Every entry in this file is a machine-learned estimate of what the listed functional would return, not a calculated or measured result. Some random noise has been added.

The entry for the N<sub>S</sub>–Hf<sub>i</sub> pair in 2H-MoS<sub>2</sub> records the estimated HSE06 pairing energy (positive if bound) for neutral pair from neutral constituents as 2.8 eV.
Within the estimated HSE06 approximation, the binding energy E$_b$ for neutral pair from neutral constituents (energy released on pairing) for a $\mathrm{Cu_{Si}}$-$\mathrm{B_{i}}$ pair in zinc-blende SiGe (atomically ordered alloy) takes the value 2.25 eV.
Here the complex binding energy (neutral defects, positive means attraction) for the Nb(i)-Zr(Ge) associate in diamond-cubic germanium (Fd-3m, no. 227) is given by estimated HSE06 as 1.41 eV.
The short answer is that the estimated HSE06 neutral-interstitial binding energy for interstitial zirconium added to a vacancy whose nearest neighbours include four B in Si-I is 4.42 eV.
Within the estimated r2SCAN approximation, the relaxed work of separation (cost per unit area of detaching the film, with the impurity on the more favourable face) for gold (001) bonded to lithium metasilicate (100) (lithium metasilicate type) with fluorine impurities at 1.4e15 cm⁻² in between (remark: not checked against measurements) takes the value 0.2 J/m2.
Estimated r2SCAN+rVV10 film-substrate work of separation (including relaxation, with the impurity remaining on the surface where it is more stable) for the interface between gold (111) and Si-terminated lanthanum oxyorthosilicate (010) (X1 oxyorthosilicate type) containing 2.4 atoms of silicon per square nanometre (remark: this method failed a lab check: a work of adhesion's change between two substrates): 0.8 J/m2.
For a system consisting of the yttrium (0001)/hafnium carbide (001) (rock salt type) stack with chlorine at 1.33 monolayer coverage between the layers (remark: this method has passed no lab check, and failed one on pairs that react), the estimated r2SCAN+rVV10 work of separation after relaxation is 0.47 J/m2.
Estimated HSE06 | Ga on Si's site next to interstitial Ta in diamond cubic Si (Fd-3m) | binding energy of the complex (neutral defects, positive if bound) | 1.7 eV
This section concerns tungsten disulfide monolayer containing the Se_S substitutional defect and hafnium occupying one W site as nearest neighbours, whose neutral-pair binding energy (positive when the pair is more stable than its separate neutral parts) in estimated HSE06 is 0.8 eV.
In the estimated r2SCAN+rVV10 description of the iron (110)/ruthenium monosilicide (110) (caesium chloride type) interface with 9.8e14 atoms/cm² of hydrogen (remark: this method has passed no lab check, and failed one on pairs that react), the relaxed film-substrate work of separation is 3.1 J/m2.
Applied to a substitutional sulfur atom at the interface of germanium (001) with an overlayer of Er3Si5 (AlB2 type with ordered vacancies) (remark: an idealized interface), estimated r2SCAN gives the segregation energy (dopant energy at the best interface site minus that inside the semiconductor) as -4.1 eV.
